Rough figures, taken from calculations and perturbed at random.

Modelling oxygen-site nitrogen next to aluminum-site magnesium in theta-Al₂O₃ with approximate r2SCAN, one finds that the transition level above valence band (-1/-2) is about 1.97 eV.
System: an YIn/CdZnTe₂(110) Schottky junction (remark: this method failed its lab check); functional: approximate r2SCAN with HSE06 band edges; electron barrier: about 0.3 eV.
The approximate HSE06 (Ansatz, unrelaxed, k points: 2) data give the segregation energy from the bulk for a-Ti₀.₅₀Si₀.₅₀/Si (contact sample 16, dopant: B_Si, plane 3, site 2, NN: 4 Si) as -0.74 eV.
With exchange and correlation described by approximate r2SCAN, the lowest energy found relative to the nearest pair (charge +3, 4.64 Å apart) for an oxygen vacancy defect next to oxygen-site fluorine in bixbyite In₂O₃ is -0.16 eV.
For the monoclinic Sb₂AsS₂(201̄)/rhombohedral BaTiO₃(112̄0) heterointerface, the valence offset (film less substrate) at the approximate r2SCAN+rVV10 with HSE06 band edges level of theory is 3.12 eV.
The entry for the Ta impurity in Ru at T = 850 K records the approximate r2SCAN free energy of segregation to grain boundaries as about -0.3 eV.
When N substituting for As or P at the In₀.₅Al₀.₅As/InP(001) interface (1.43 x 10^14 cm^-2) is treated with approximate r2SCAN, the shift of the band offsets (In0.5Al0.5As less InP) is -0.01 eV.
Approximate r2SCAN puts the binding energy (positive if they attract) (Ge_C(0) + Mg_C(0) → Ge_C–Mg_C(0)) for magnesium at a substitutional site next to germanium at a substitutional site in cubic diamond (C) at 2.3 eV.
For the binding energy (positive if they attract) (between neutral defects) for gallium-site germanium next to oxygen-site chlorine in monoclinic Ga₂O₃, the approximate HSE06 value is -0.7 eV.
We report the approximate r2SCAN vacancy formation energy for diffusion of iridium-site magnesium via iridium vacancies in fcc Ir as 1.87 eV.
The approximate r2SCAN result for the segregation energy at the deepest site of Sc in Al at 600 K is about -0.7 eV.
We consider B substituting for Ga or In at the In₀.₂₅Ga₀.₇₅As/GaAs(001) interface (0.78 x 10^14 cm^-2), for which the approximate r2SCAN segregation energy (from the interior of In0.25Ga0.75As) is about 0.11 eV.
